However they are worded, all statements below give machine-learned estimates of the named method's results, not calculations or measurements. Some random noise has been added.

Entry for Si-terminated La2SiO5 (010) covered first with 3.2e14 atoms/cm² of F and then with CuAu (101) (remark: this method failed a lab check: a work of adhesion's change between two substrates): surrogate r2SCAN+rVV10 impurity-modified work of separation = about 1.5 J m-2.
For a system consisting of Ag (001) on SnO2 (101) with 4.3e14 atoms/cm² of Cl between them (remark: not checked against measurements), the surrogate r2SCAN work of separation is 0.4 J m-2.
Estimated work of separation (relaxed, with the impurity staying on whichever surface gives the lower energy) for Rh (111) on Li2CO3 (001) with O at an areal density of 9.7 nm^-2 where the two meet (remark: this method failed a lab check: a work of adhesion's change between two substrates) (surrogate r2SCAN+rVV10): 0.5 J m-2.
Turning to Cr (110) deposited over 4.6e14 atoms/cm² of C on VSi-terminated V3Si (001) (remark: not checked against measurements), the surrogate r2SCAN work of separation after relaxation amounts to about 4.3 J m-2.
Note on the Hf (0001)-on-polar orthorhombic hafnia-type ZrO2 (210) interface carrying a sheet density of 1.4e15 P atoms per cm² (remark: not checked against measurements): film-substrate work of separation (including relaxation, with the impurity remaining on the surface where it is more stable) with surrogate r2SCAN is 0.06 J m-2.
The surrogate r2SCAN value of the work of separation for Ru (0001) in contact with MgGa2O4 (001) across an interface containing H at a dose of 4.3e14 cm^-2 (remark: not checked against measurements) is 0.7 J m-2.
Q: What is the surrogate r2SCAN+rVV10 relaxed film-substrate work of separation for the Cu (111)/TiN (110) interface after the addition of 4.8 atoms/nm² of B (remark: this method has passed no lab check, and failed one on pairs that react)? A: 3.15 J m-2.
With surrogate r2SCAN, the relaxed work of separation for Rh (001) on BaWO4 (001) with 6.3e14 atoms/cm² of Mn trapped beneath the film (remark: not checked against measurements) is 1.06 J m-2.
The value we adopt for the surrogate r2SCAN+rVV10 relaxed work of separation (impurity left on the energetically preferred surface) of the Sn (100)/CoSi (110) interface after the addition of 4.9 N atoms per square nanometre (remark: this method has passed no lab check, and failed one on pairs that react) is about 1.5 J m-2.
[surrogate r2SCAN+rVV10] The relaxed separation work (lower of the values for leaving the impurity on the film or on the substrate) for Ir (001) on Ta3N5 (011) with 4.5 atoms/nm² of H trapped beneath the film (remark: this method failed its lab check) is about 2.23 J m-2.
With the surrogate r2SCAN+rVV10 functional, the work of separation (relaxed, with the impurity staying on whichever surface gives the lower energy) for the TiN (001)/tetragonal zirconia-type HfO2 (101) stack with H at an areal density of 4.5 nm^-2 between the layers (remark: this method failed a lab check: a work of adhesion's change between two substrates) works out to 1.3 J m-2.
